Machine-learning estimates, not calculations

Within surrogate HSE06, the nearest-neighbour pair of an interstitial Li atom and As at a site normally held by Ge in diamond-cubic Ge in Fd-3m is found to have a binding energy (positive if they attract) (As_Ge(+1) + Li_i(+1) → As_Ge–Li_i(+2)) of -0.33 eV.
A Si vacancy beside Cd in place of one Si atom in α-quartz SiO2 in P3221 was studied in estimated HSE06, where its binding energy of the pair in charge state -3 equals 0.93 eV.
Within ML-HSE06, Sn replacing a Ga atom next to substitutional Ti on the Ga sublattice in wurtzite GaN is found to have a binding energy (positive if they attract) (between neutral defects) of 0.05 eV.
A nearest-neighbor pair of a Be_i interstitial and substitutional oxygen on the carbon sublattice in C in Fd-3m was studied in surrogate HSE06, where its binding energy when E_F lies at the valence band's top equals 0.39 eV.
Ag on Ga's site next to Sn on Ga's site in β-Ga2O3 was studied in estimated HSE06, where its fixed-charge binding energy (q = -1) equals 0.85 eV.
Within surrogate HSE06, a lanthanum atom occupying a tungsten site next to the tungsten vacancy in bulk 2H-WSe2 is found to have a complex binding energy for total charge -3 of 1.08 eV.
Substitutional Sn on the Ga sublattice paired with a Ni atom at an interstitial site in zinc-blende GaAs was studied in ML-estimated HSE06, where its E_B (neutral) equals 0.04 eV.
The S_Si-Fe_i complex in silicon was studied in surrogate HSE06, where its binding energy (positive if they attract) (S_Si(0) + Fe_i(0) → S_Si–Fe_i(0)) equals 0.96 eV.
The nearest-neighbour pair of the V_S defect and a single Ga atom replacing Mo in bulk 2H-MoS2 was studied in ML-predicted HSE06, where its stabilization energy of the pair in Ga_Mo(-1) + v_S(0) → Ga_Mo–v_S(-1) equals 0.85 eV.
Within ML-predicted HSE06, the Be_Zr-Sn_Zr complex in baddeleyite (ZrO2) is found to have a binding energy of the pair in charge state 0 of 0.43 eV.
Cl occupying one O site directly beside C on the O sublattice in fluorite CeO2 was studied in estimated HSE06, where its binding energy (attraction positive) for C_O(+4) + Cl_O(+1) → C_O–Cl_O(+5) equals 0.04 eV.
The Mn interstitial and the Si_In substitutional defect on neighbouring sites in In0.5Ga0.5As, with In and Ga in alternate (001) planes (the real alloy is mostly random) was studied in ML-estimated HSE06, where its neutral complex dissociation energy equals 0.18 eV.